Crystal, Space group, Method, Result
NaRhSeS, P31m, ML-DFT (r2SCAN), ε_elec from r2SCAN 11
Hg2Sb2O7, C2/c, ML-DFT (r2SCAN), high-frequency dielectric constant 5.0
Ga2Ti2O7, C2/m, ML-PBE0, high-frequency dielectric constant 4.0
SiTeS, P21/c, ML-hybrid DFT (HSE06), high-frequency dielectric constant 5.5
Li3TaO4, I-42m, ML-DFT (r2SCAN), ε_elec from r2SCAN 3.0
Ba6Ca2Ge3As10, P21, ML-hybrid DFT (HSE06), high-frequency dielectric constant 9
HfNi2O6, C2/m, ML-hybrid DFT (HSE06), high-frequency dielectric constant 7.2
Ba3CaZr4Se12, C2/m, ML-hybrid DFT (HSE06), high-frequency dielectric constant 7.5
CaV3P3H4N12, C2/m, ML-hybrid DFT (HSE06), high-frequency dielectric constant 5.1
GaNO4, C2221, ML-DFT (r2SCAN), high-frequency dielectric constant 2.4
KAg(NO2)2, Fdd2, ML-DFT (r2SCAN), high-frequency dielectric constant 2.8
Li6Mg6InAlP8, F-43m, ML-DFT (r2SCAN), ε_elec from r2SCAN 6.7
Ag2UMo2O10, P-1, ML-hybrid DFT (HSE06), high-frequency dielectric constant 4.1
Sr4V2O4(S2O5)(SO3)4, Fdd2, ML-DFT (r2SCAN), ε_elec from r2SCAN 3.1
Pb2CrSnO6, P4mm, ML-DFT (r2SCAN), ε_elec from r2SCAN 6.3
RbGaAs2O7, P-1, ML-DFT (r2SCAN), high-frequency dielectric constant 2.9
CsCuF4·2H2O, C2/c, ML-hybrid DFT (HSE06), high-frequency dielectric constant 2.2
Y2ScInO6, R3, ML-hybrid DFT (HSE06), high-frequency dielectric constant 3.9
Ca2GdNbO6, P21/c, ML-DFT (r2SCAN), ε_elec from r2SCAN 4.4
Na8PbO6, C2, ML-hybrid DFT (HSE06), high-frequency dielectric constant 3.0
Li14H10O6U, C2/m, ML-r2SCAN and r2SCAN+rVV10, high-frequency dielectric constant 3.2
Fr3YF6, I4/mmm, ML-r2SCAN0, high-frequency dielectric constant 2.1
C16H18N2O9, P1, ML-DFT (r2SCAN), ε_elec from r2SCAN 2.7
RbYHf2O6, C2/m, ML-r2SCAN0, high-frequency dielectric constant 3.0
Mn8Cr7Ga16SO48, C2, ML-r2SCAN+U and HSE06, high-frequency dielectric constant 4.0
Rb2KInF6, P21/c, ML-DFT (r2SCAN), high-frequency dielectric constant 2.0
K10Cu2PbS2O6, P4/mmm, ML-DFT (r2SCAN), high-frequency dielectric constant 3.2
Ca6TiFeO8, Immm, ML-r2SCAN+U and HSE06, high-frequency dielectric constant 4.0
Cs2CaH2F2, I4/mmm, ML-hybrid DFT (HSE06), high-frequency dielectric constant 2.6
Cs15H5Se4S6O40, P-1, ML-PBE0, high-frequency dielectric constant 2.3
AuAsF6, P42/mmc, ML-hybrid DFT (HSE06), high-frequency dielectric constant 2.2
Cs2(N3)I, P4/mbm, ML-r2SCAN and r2SCAN+rVV10, high-frequency dielectric constant 2.9